Estimated by a model fitted to DFT

ML-predicted r2SCAN gives Sr migration by the vacancy mechanism in GaP (F-43m) (zinc-blende, on Ga's site, paired with a vacancy of Ga, charge -4) a migration barrier of 2.43 eV.

ML-r2SCAN predicts that interstitial titanium diffusion in magnesium oxide (MgO) (#225) (rock-salt, charge state +1) has a migration barrier of 0.97 eV.

ML-predicted r2SCAN gives interstitial tungsten diffusion in lithium tantalate (LiTaO3) (#161) (rhombohedral, charge state +4) a migration barrier of 3.1 eV.

ML-estimated r2SCAN gives V_{Zn}-mediated Sr_{Zn} diffusion in zinc telluride (ZnTe) (#216) (zinc-blende, charge state -2) a migration barrier of 1.63 eV.

ML-r2SCAN gives interstitial tin diffusion in aluminum arsenide (AlAs) (#216) (zinc-blende, charge state 0) a migration barrier of 1 eV.

surrogate r2SCAN predicts that interstitial fluorine diffusion in iridium (Ir) (#225) (fcc) has a migration barrier of 1.16 eV.

surrogate r2SCAN predicts that interstitial phosphorus diffusion in alumina (Al2O3) (#167) (corundum, charge state +1) has a migration barrier of 1.92 eV.

estimated r2SCAN predicts that Cr migration by the interstitial mechanism in ZrO2 (P21/c) (monoclinic, charge +4) has a migration barrier of 2.15 eV.

ML-estimated r2SCAN gives interstitial strontium diffusion in ordered Hf0.5Zr0.5O2 (#7) (ordered ferroelectric, charge state +2) a migration barrier of 1.93 eV.

estimated r2SCAN gives V_{Ta}-mediated O_{Ta} diffusion in tantalum (Ta) (#229) (bcc) a migration barrier of 1 eV.

estimated r2SCAN predicts that interstitial silver diffusion in silicon nitride (Si3N4) (#176) (β-phase, charge state +2) has a migration barrier of 0.13 eV.

ML-r2SCAN predicts that As migration by the vacancy mechanism in Au (Fm-3m) (fcc, on Au's site, paired with a vacancy of Au) has a migration barrier of 0.33 eV.

surrogate r2SCAN gives interstitial molybdenum diffusion in indium phosphide (InP) (#216) (zinc-blende, charge state +2) a migration barrier of 1.16 eV.

ML-predicted HSE06 predicts that V_{C}-mediated F_{C} diffusion in silicon carbide (SiC) (#186) (4H, charge state 0) has a migration barrier of 3.56 eV.

ML-predicted r2SCAN gives Zr migration by the interstitial mechanism in C (Fd-3m) (diamond-cubic, charge +2) a migration barrier of 2.64 eV.

ML-HSE06 predicts that interstitial strontium diffusion in gallium oxide (Ga2O3) (#12) (β-phase, charge state +2) has a migration barrier of 0.81 eV.